Surrogate-model predictions (not simulated directly).

We ran ML-HSE on K2FeAlO4 in I-4 and found that its estimated energy gap is 4.60 eV.